Task: estimate the ML-r²SCAN+rVV10 result for BaNb₇O₉ (001) on a NdCd (111) substrate.
Answer: contact potential difference Φ(film) − Φ(substrate) 0.34 eV